Estimates for ideal, clean interfaces

{"compound": "Ca(111) on GeO2(110) (rutile structure)", "method": "estimated r2SCAN+rVV10", "remark": "this method failed a lab check: a work of adhesion's change between two substrates", "ideal work of separation [J/m²]": 2.68}
{"compound": "Ibam Ti6Ge5(110) on P6/mmm NbAu2(10-10)", "method": "estimated r2SCAN+rVV10", "ideal work of separation [J/m²]": 3.86}
{"compound": "Y2C (0001) on top of LaH2 (111)", "method": "estimated r2SCAN+rVV10", "ideal work of separation [J/m²]": 1.41}
{"compound": "Ta3AlC2 (0001) on top of MgS (100)", "method": "estimated r2SCAN+rVV10", "remark": "this method failed a lab check: work of separation", "ideal work of separation [J/m²]": 1.62}
{"compound": "VN (100) on top of hexagonal YSi2 (11-20)", "method": "estimated r2SCAN+rVV10", "ideal work of separation [J/m²]": 1.24}
{"compound": "P63/mmc Cd(10-10) on 6H SiC(0001)B", "method": "estimated r2SCAN+rVV10", "remark": "this method failed a lab check: work of separation", "ideal work of separation [J/m²]": 2.32}
{"compound": "RuAl (100) on top of V3B4 (112)", "method": "estimated r2SCAN+rVV10", "ideal work of separation [J/m²]": 5.54}
{"compound": "P6/mmm ZrB2(11-20) on P63/mmc AlTi4N3(0001)", "method": "estimated r2SCAN+rVV10", "ideal work of separation [J/m²]": 4.48}